formula; symmetry; case; method; remark; result
BaSrCeHfO₆; P1̄, #2; -; ML-r2SCAN and HSE06; -; total (electronic + ionic) dielectric constant 31.1
melt-quenched amorphous Al₀.₄₈Si₀.₄₂Zr₀.₁O₁.₅₃N₀.₁₅; -; -; ML-r²SCAN; a learned potential made the glass; static dielectric constant 7.6
melt-quenched amorphous (ZrO₂)₀.₇₈₈(CaO)₀.₁₇₆(Al₂O₃)₀.₀₃₆; -; -; ML-r2SCAN with HSE06's shift; "a learned potential made the glass; this method failed a lab check"; predicted Tauc optical gap 5.23 eV
1L HfSe₂/Ru(0001); -; -; ML-r2SCAN+rVV10; -; work of separation without relaxation 1.37 J/m2
IrAl₃(001); P4₂/mnm, #136; -; ML-r²SCAN; -; electron work function 4.09 eV
Nb; -; dilute Sn solute; ML-r²SCAN; -; solution energy E_sol (elemental solute reference) -0.80 eV
MnHfS3; R-3; -; ML-HSE06, on the structure from r2SCAN+U; -; ion-clamped dielectric constant 7.36
melt-quenched amorphous (SiO₂)₀.₅₁₁(SrO)₀.₄₂₆(Ta₂O₅)₀.₀₆₄; -; -; ML-r²SCAN; a learned potential made the glass; formation energy E_f -3.12 eV per atom
crystalline Hf3TaC4 on amorphous ZrO2; -; -; ML-r²SCAN; "a learned potential made the glass; this method failed a lab check"; effective work function (EWF) 4.00 eV
HgInGaS₄(102); I4̄, #82; -; ML-r²SCAN; -; ionization potential 6.31 eV
LaAsTe(101)/SrTiO₃(100); -; -; ML-r2SCAN+rVV10 with HSE06 band edges; -; VBO (LaAsTe relative to SrTiO₃) 3.17 eV
RbGdSeS; R3m, #160; -; ML-r2SCAN+rVV10; without LO-TO splitting; highest Γ-point phonon frequency 236 1/cm
melt-quenched amorphous (Al₂O₃)₀.₂₄₇(ZnO)₀.₄₅₅(MgO)₀.₂₄₇(B₂O₃)₀.₀₅₂; -; -; ML-r2SCAN+rVV10; a learned potential made the glass; E-modulus 108 GPa
Hf3Fe9Ni10Ge4; C2/m; -; ML-r²SCAN; -; K_0 174 GPa
FrEuI₄Br₄; Aea2, #41; -; ML-r2SCAN+rVV10; -; effective mass of holes 2.21 m₀
Y₂Au on top of 3C-SiC(110); -; -; ML-r²SCAN; -; interfacial energy γ 1.50 J/m2
TlBe₂(YO₃)F₂(011̄2); R32, #155; from the bulk band edges; ML-r²SCAN; -; ionization potential 5.71 eV
melt-quenched amorphous TiO₂–ZrO₂–HfO₂ (42 mol% TiO₂, 37 mol% ZrO₂, 21 mol% HfO₂); -; -; ML-r²SCAN; a learned potential made the glass; static dielectric constant 24.7
LiIn₄Te₅; C2/m, #12; -; ML-r2SCAN+rVV10; -; E_f -0.50 eV per atom
amorphous Si60Al24Y16 oxide; -; -; ML-r²SCAN; a learned potential made the glass; formation energy E_f -3.10 eV per atom
Y₃Ni(010); Pnma, #62; -; an ML model of the study of adsorption in HSE06+D4 (starting from r2SCAN's structures); -; E_ads of HCOO (HSE06+D4) -3.88 eV
Ca2MgGe2O7; C2/c; -; ML-r²SCAN; without LO-TO splitting; highest Γ-point phonon frequency 855 1/cm
Th₆P₅(131); C2/m, #12; -; ML-RPBE; -; RPBE ΔE_ads(*N) -1.95 eV
Cd₀.₇₅Zn₀.₂₅Se/CdSe heterojunction, (110) orientation, at the in-plane lattice constant of GaSb; -; -; ML-HSE06+SOC; this method failed a lab check; CBO (CdSe relative to Zn₀.₂₅Cd₀.₇₅Se) -0.03 eV
Ge0.96875Sn0.03125/Ge on Cd0.625Mg0.375S(110); -; -; ML-HSE06+SOC; this method failed a lab check; CBO (Ge relative to Ge₀.₉₆₈₇₅Sn₀.₀₃₁₂₅) 0.03 eV
RhBe₄Al; F4̄3m, #216; -; ML-r²SCAN; -; modulus of rigidity 160 GPa
Ge₃MoN₄; R3m, #160; -; ML-r²SCAN; -; Drude plasma energy ħΩ_p 2.36 eV
Ba₃Mg₄Si₄; Immm, #71; -; ML-r2SCAN, quasi-harmonic to first order; -; α_V/3 at room temperature (r2SCAN) 15.5 ppm/K
As₂O₅(101)/MgNb₂O₆(100); -; -; ML-r2SCAN+rVV10 with HSE06 band edges; -; VBO (As₂O₅ relative to MgNb₂O₆) -0.45 eV
Cu₃PSe₂S₂(403̄); C2, #5; from the bulk band edges; ML-HSE; -; ionization potential 5.83 eV
ordered Ba₀.₅Ca₂.₅As₂; C2/m, #12; As and Ba on each other's sites, charge: 0; ML-r2SCAN+rVV10; -; antisite pair formation energy (nearby sites) 4.59 eV
LiBaMgAgTe₃; R3m, #160; -; ML-r2SCAN+rVV10; -; K_0 36.0 GPa